Task: estimate the ML-r2SCAN with hybrid band edges result for a-Ta0.6B0.4O2.1/SiGe (remark: a learned potential made the glass; this method failed a lab check).
Answer: conduction-band edge of the insulator above that of the semiconductor 1.14 eV

Task: estimate the ML-HSE result for Cs2MgBr8Cl4 in R3, No. 146.
Answer: estimated E_gap 2.95 eV

Q: What does ML-r²SCAN give for the (331) surface of Ba2ZrGeO6 in Fm-3m?
A: The IP is 5.65 eV.

Task: estimate the ML-r²SCAN result for MgRu2B2 in P4/mbm, No. 127.
Answer: Drude plasma energy ħΩ_p 3.18 eV

Task: estimate the ML-r²SCAN result for Mg2GaNbO6 in R3, No. 146 (temperature: 300).
Answer: average LTC at room temperature excluding isotope scattering, from r2SCAN Boltzmann transport calculations 6.5 W/m-K

Q: What does ML-HSE06+SOC give for In0.4375Al0.4375Ga0.125As/Zn0.5625Mg0.4375S0.75Te0.25 on In0.6875Ga0.3125P(110) (remark: this method failed a lab check)?
A: The conduction-band edge of the second layer above that of the first layer is 0.14 eV.

Task: estimate the ML-r2SCAN+rVV10 result for a dilute Sb solute in Bi in R-3m, No. 166.
Answer: enthalpy of solution from the pure element 0.09 eV

Q: What does ML-r²SCAN give for Y4Mg20Ti2SiRu in Cmmm, No. 65?
A: The B0 is 47.2 GPa.

Task: estimate the ML-r²SCAN result for a neutral vacant Cu site (Va_Cu) in ZnIn4CoCu3 in I4/mmm, No. 139 (under copper-rich conditions).
Answer: formation enthalpy 0.09 eV

Q: What does ML-r²SCAN give for SrAsNiP2 in I-4m2?
A: The ΔEf is -0.67 eV/atom.

Task: estimate the ML-r2SCAN+rVV10 result for amorphous Ge24Te40Sb3Si33 (remark: a learned potential made the glass).
Answer: Young's modulus 35.1 GPa

Q: What does ML-r²SCAN give for lead in palladium at 500 K?
A: The GB segregation free energy is -0.35 eV.